1. N$_2$Se$_3$ (space group C2/m): ML-r²SCAN+D4 mean atomic volume 25.8 A^3/atom
2. FrGa$_3$Sr$_2$ (space group P6/mmm): ML-r2SCAN mean atomic volume 33.5 A^3/atom
3. CaScPt2 (space group P4/mmm): ML-r2SCAN mean atomic volume 19.3 A^3/atom
4. Co$_5$Rh$_4$Zr (space group P4/m): ML-r2SCAN mean atomic volume 13.3 A^3/atom